Estimates, from a fitted model

# ML-estimated Debye temperature θ_D [K]
Zr3Te2 = 241
WO<sub>1.2</sub>F<sub>1.8</sub> = 288
Lu<sub>0.99</sub>Ho<sub>0.01</sub>Se = 215
Ca3LaW4O12 = 430
CeNi<sub>2</sub>Si<sub>2</sub>C (P4/mmm, #123) = 428
FeBi<sub>3</sub> = 136
Fe<sub>0.6</sub>Si<sub>2</sub>Ni<sub>0.4</sub> = 558
PdInSb = 200
BaCo<sub>2</sub>Se<sub>2</sub>O = 233
Ta0.97Zr0.03 (Im-3m) = 257
FeRhGe<sub>3</sub> = 322
Hf0.03Nb0.97 = 267
SiRh<sub>3</sub> = 368
HfSiNi<sub>2</sub> = 353
BIO (P4/nmm) = 177
Tm<sub>3</sub>GaIrPdAu<sub>3</sub> = 208
AlPt4 = 266
Ce3Sn13P4 = 220
Tm<sub>2</sub>MgRu<sub>2</sub>WO<sub>11</sub> = 416
Cr<sub>5</sub>TlO<sub>8</sub> = 491
NaCsMgSn = 167
La<sub>2</sub>ZrCu<sub>5</sub>O<sub>10</sub> = 410
Rb<sub>2</sub>TaAgSe<sub>4</sub> = 126
TaNi<sub>2</sub>Pd = 355